- SrMn2Al9 [C222, No. 21]: ML-r2SCAN meta-GGA ΔEf -0.19 eV/atom